Estimated by a model fitted to DFT

- R-3m PtTe(0001)/Fm-3m NaH(100): estimated r2SCAN+rVV10 (remark: this method failed a lab check: work of separation) separation work 0.43 J/m^2
- P6/mmm LaZn5(10-10) on Pa-3 PdAs2(100): estimated r2SCAN+rVV10 separation work 2.35 J/m^2
- P21/m TaSe3(001)/I-43d Cu15Si4(110): estimated r2SCAN+rVV10 separation work 1.42 J/m^2
- Pm-3m FeCo(110)/F-43m ZrCoBi(110): estimated r2SCAN+rVV10 (remark: this method failed a lab check: work of separation) separation work 3.18 J/m^2